Learned estimates of DFT results

[an ML model of a dielectric-dependent hybrid + SOC] KTaO₃/BaZrO₃ interface on BaSnO₃(001) (remark: this method failed a lab check): hole barrier from the first layer into the second = 0.37 eV